Calculated results with some random noise added

approximate r2SCAN predicts that interstitial Mo diffusion in BN (space group P63/mmc) (hexagonal, charge +2, unpaired electrons: 2) has an energy barrier for diffusion (excluding formation) (within the (0 0 1) plane) of 1.76 eV.